This document contains no calculations or measurements, only machine-learned estimates of what each named method would give. Some random noise has been added.

Modelling the vacancy neighboring a zinc interstitial defect in diamond-cubic Ge (Fd-3m) with surrogate DFT-HSE06, one finds that the binding energy Eb (isolated defects minus complex) for neutral pair from neutral constituents is 3.7 eV.
We consider a defect pair of Ru on a lattice site and Zn on a lattice site in diamond cubic silicon (Fd-3m, #227), for which the surrogate DFT-HSE06 association energy for neutral pair from neutral constituents (positive = bound) is 0.9 eV.
When a Fe substitutional complexed with a C substitutional in diamond cubic Si (Fd-3m, #227) is treated with surrogate DFT-HSE06, the binding energy of the complex for neutral defects (energy released on pairing) is 0.7 eV.
For the complex binding energy for neutral defects (> 0 is attractive) for F on Si's site next to interstitial Al in diamond cubic Si (Fd-3m), the surrogate DFT-HSE06 value is 4.1 eV.
Q: What is the surrogate DFT-HSE06 binding energy of the added interstitial for the defect in α-germanium made by adding the Zr_i defect to the vacancy-dopant cluster Be3V (remark: all defects neutral)? A: about 2.22 eV.
The surrogate DFT-HSE06 prediction for the overall binding energy of the Zn3V complex in Ge (remark: all defects neutral) is about 3.2 eV.
Using surrogate DFT-HSE06, we find that the binding energy E<sub>b</sub> (neutral pair from neutral constituents, energy cost of separating the pair) for the Ga<sub>Ge</sub>–Cu<sub>Si</sub> center in zinc-blende Si<sub>0.5</sub>Ge<sub>0.5</sub> (ordered alloy) is 0.33 eV.
Using surrogate DFT-HSE06, we find that the complex binding energy for neutral pair from neutral constituents (positive if bound) for the Ag_i–Sc_i pair in diamond cubic Si (Fd-3m) is 0.75 eV.
Going by surrogate DFT-HSE06, the binding energy for neutral pair from neutral constituents (energy cost of separating the pair) for Ru on Ge's site next to interstitial Ti in diamond-cubic Ge (Fd-3m) should be about 2.2 eV.
The trapping energy (energy released when the neutral cluster binds one more neutral interstitial) that surrogate DFT-HSE06 assigns to the Mn_i defect bound to the vacancy-centred SiV cluster in diamond-cubic Ge (Fd-3m) is 4.2 eV.
For the Ca–C complex (Ca_Ge–Cᵢ) in zinc-blende Si₀.₅Ge₀.₅ (an ordered alloy), the association energy (neutral pair from neutral constituents, positive = bound) at the surrogate DFT-HSE06 level of theory is 2.10 eV.
[surrogate DFT-HSE06] The interstitial trapping energy (energy before capture minus energy after, neutral charge states throughout) for an extra Ru atom between lattice sites trapped by a dopant-vacancy complex of composition Sn4V in diamond cubic Si is 2.0 eV.
Evaluating the pair binding energy for neutral pair from neutral constituents (positive if bound) for the (Hf(i) + Mg(Si)) complex in Si with surrogate DFT-HSE06 gives 2.4 eV.
Surrogate DFT-HSE06 E_bind (positive if bound) for neutral defects for the fluorine-silver pair (F_Si–Ag_Si) in diamond cubic Si: about 2.19 eV.
With exchange and correlation described by surrogate DFT-HSE06, the binding energy (positive if they attract) (between neutral defects) for vanadium on Ge's site next to interstitial Fe in diamond-cubic Ge (Fd-3m) is 1.6 eV.
